Machine-learning estimates, not calculations

[surrogate r2SCAN+rVV10] nickel monoaluminide (110)/Pd3Sn(111) stack: interfacial work of separation = 2.9 J m⁻²
[surrogate r2SCAN+rVV10] molybdenum(100)/iridium triarsenide (100) stack (remark: this method failed a lab check: work of separation): interfacial work of separation = 3.83 J m⁻²
[surrogate r2SCAN+rVV10] cubic tantalum nitride (100)/calcium sulfate (010) stack (remark: this method failed a lab check: work of separation): interfacial work of separation = 0.95 J m⁻²
[surrogate r2SCAN+rVV10] hafnium pentatelluride (010)/terbium nitride (100) stack (remark: this method failed a lab check: work of separation): interfacial work of separation = 0.52 J m⁻²
[surrogate r2SCAN+rVV10] yttrium dititanate (110)/Sr3SiO(100) stack: interfacial work of separation = 1.2 J m⁻²
[surrogate r2SCAN+rVV10] tungsten ditelluride (001)/aluminum(111) stack: interfacial work of separation = 0.45 J m⁻²
[surrogate r2SCAN+rVV10] palladium diarsenide (110)/magnesium diboride (10-11) stack: interfacial work of separation = 1.84 J m⁻²
[surrogate r2SCAN+rVV10] LiZn(111)/LaMg3(110) stack: interfacial work of separation = 1.31 J m⁻²
[surrogate r2SCAN+rVV10] Pm-3m HoHg(110) on Pm-3m YMg(100): interfacial work of separation = 2.13 J m⁻²
[surrogate r2SCAN+rVV10] zirconium monosilicide (111)/yttrium monoselenide (100) stack: interfacial work of separation = 1.43 J m⁻²
[surrogate r2SCAN+rVV10] LuMg(110)/Sm2O2Te(103) stack (remark: this method failed a lab check: work of separation): interfacial work of separation = 1.65 J m⁻²
[surrogate r2SCAN+rVV10] ruthenium aluminide (100)/Ti5Te4(100) stack: interfacial work of separation = 3.25 J m⁻²
[surrogate r2SCAN+rVV10] Pm-3m YMg(111) on P63mc GaN(10-10) (remark: this method failed a lab check: work of separation): interfacial work of separation = 2.42 J m⁻²
[surrogate r2SCAN+rVV10] ZrRh3(100)/PdCoO2(0001) stack: interfacial work of separation = 5.17 J m⁻²
[surrogate r2SCAN+rVV10] YbIn(110)/cesium(100) stack: interfacial work of separation = 0.54 J m⁻²
[surrogate r2SCAN+rVV10] LaGa2(10-12)/scandium trialuminide (100) stack: interfacial work of separation = 1.91 J m⁻²
[surrogate r2SCAN+rVV10] Al3Sc(111) on an Y-terminated aluminium diboride-structured yttrium diboride (0001) substrate (remark: this method has passed no lab check, and failed one on pairs that react): interfacial work of separation = 2.3 J m⁻²
[surrogate r2SCAN+rVV10] dinickel silicide (101)/Bi2Te2S(0001) stack (remark: this method failed a lab check: work of separation): interfacial work of separation = 1.06 J m⁻²
[surrogate r2SCAN+rVV10] R-3c Al2O3(0001) on F-43m CuI(111)A: interfacial work of separation = 0.62 J m⁻²
[surrogate r2SCAN+rVV10] Pbcn V2C(010) on P-3m1 Er2O2Se(0001) (remark: this method failed a lab check: work of separation): interfacial work of separation = 2.45 J m⁻²
[surrogate r2SCAN+rVV10] Pnma PdSi(111) on Im-3m Li(110): interfacial work of separation = 2.24 J m⁻²
[surrogate r2SCAN+rVV10] Fm-3m LaSe(100) on P63/mmc Pt2B(0001): interfacial work of separation = 2.69 J m⁻²
[surrogate r2SCAN+rVV10] P-6m2 MoP(10-11) on Fm-3m LaBi(100): interfacial work of separation = 1.84 J m⁻²
[surrogate r2SCAN+rVV10] ZrMo2(110)/nickel monoboride (111) stack: interfacial work of separation = 4.42 J m⁻²